Surrogate-model predictions

According to ML-estimated r2SCAN+rVV10, ThRh3(110) (Pm-3m) on CuAu(001) (P4/mmm) has an interfacial work of separation of 4.2 J m⁻².
According to ML-estimated r2SCAN+rVV10, Ce(111)/Ta2O5(100) (B-type pentoxide structure) (remark: this method failed a lab check: a work of adhesion's change between two substrates) has an interfacial work of separation of 2 J m⁻².
According to ML-estimated r2SCAN+rVV10, P6/mmm TaB2(10-11) on I4/mmm MoSi2(001) has an interfacial work of separation of 2.6 J m⁻².
According to ML-estimated r2SCAN+rVV10, Cu3Al(001) (Pmmn) on Pt2Ge3(100) (Pnma) has an interfacial work of separation of 2.4 J m⁻².